Estimates from a network trained on simulations for materials that may not exist:

We ran ML-r²SCAN + SOC on Al₃O₁₂SbTa₂ in P1 and found that its conduction-band spin splitting Δc is 7 meV.